melt-quenched amorphous Se-In-Ge-As (20 at.% In, 11 at.% Ge and 6 at.% As, balance Se) by ML-r²SCAN with HSE06's shift (remark: a learned potential made the glass; this method failed a lab check) → estimated Tauc gap 1.5 eV
silver mercury tin fluoride Ag2HgSnF8 [P2/m] by ML-DFT (r2SCAN) → estimated band gap 1.1 eV
S1 Se3 Sn1 Sr3 [R3m] by ML-r²SCAN+rVV10 → electron effective mass 0.3 electron masses
NiSi2/β-Ga2O3(100) by ML-r²SCAN with HSE06 band edges (remark: this method failed a lab check) → electron barrier 0.5 eV
BaAu2Ge2 [I4/mmm], Au and Ba on each other's sites, charge: 0 by ML-DFT (r2SCAN) → energy to exchange two nearby atoms 3.2 eV
Cu12 Ge3 Rh2 Sm3 Zn4 [P4/m] by ML-DFT (r2SCAN) (remark: without LO-TO splitting) → highest zone-center phonon 265 cm⁻¹
Sr-Ca-Mg-Ga compound SrCaMgGa [F-43m] by ML-DFT (r2SCAN) → estimated band gap 0.0 eV
melt-quenched amorphous Se-S-Ge (36 at.% S and 19 at.% Ge, balance Se) by ML-r²SCAN+rVV10 (remark: a learned potential made the glass) → density 3.4 g/cm³
calcium nickel arsenide CaNi2As2 [I4/mmm], (1 0 5) facet by ML-DFT (r2SCAN) → work function 3.5 eV
a-Ta0.7Ga0.3O2.2 on top of SiGe by ML-r²SCAN with hybrid band edges (remark: a learned potential made the glass; this method failed a lab check) → electron barrier 1.1 eV
barium platinum silicide Ba2PtSi [Pm], (0 1 1) facet by ML-DFT (r2SCAN) → work function 2.0 eV
As2 Ca3 Cd1 S2 Zn1 [R3m], neutral S vacancy defect, S-rich by ML-DFT (r2SCAN) → formation energy 5.3 eV
Al3 B2 Cr1 O10 Sr1 [P1] by ML-DFT (r2SCAN) (remark: without LO-TO splitting) → highest zone-center phonon 1240 cm⁻¹
LiCuAl2S4 [Pmn21], (110) surface by ML-DFT (r2SCAN) → surface energy 0.5 J/m²
α-Bi2Mo3O12, H interstitial by ML-r²SCAN with HSE06 band edges (remark: further charges may be stable) → transition level above valence band (+1/0) 2.9 eV
In0.625Ga0.375P/Hg0.1875Zn0.5Mg0.3125S0.1875Te0.8125 on AlSb(001) by ML-HSE06 + SOC (remark: this method failed a lab check) → hole barrier from the first layer into the second 0.2 eV
N4 Si1 Zr2 [R-3m], (0001) facet by ML-DFT (r2SCAN) → ionization energy 6.3 eV
P1 S2 Zr2 [R-3m], (0001) facet by ML-r²SCAN+D4 → surface energy 0.1 J/m²
MgS [F-43m], N on S's site by ML-hybrid DFT (HSE06) (remark: further charges may be stable) → transition level above valence band (0/-1) 1.3 eV
Er1 O4 P1 [I41/amd], F at the O position by ML-DD-RSH-CAM (remark: further charges may be stable; 4f levels left out) → transition level above valence band (+1/0) 6.4 eV
post-perovskite CaPtO3(110) deposited on orthorhombic BaNb2O6(010) by ML-r²SCAN+rVV10 with HSE06 band edges → valence offset (film less substrate) 1.7 eV
dysprosium chromium oxide DyCrO3 [R3c], (11-20) facet by ML-r²SCAN+U (remark: 4f levels left out) → ionization energy 5.4 eV
Hg in Cu at 750 K by ML-DFT (r2SCAN) → free energy of segregation to grain boundaries -0.5 eV
cesium barium tungsten oxide Cs2BaW2O8 [C2/c], at a temperature of 300 K by ML-DFT (r2SCAN) → isotopically pure lattice thermal conductivity 0.6 W/(m K)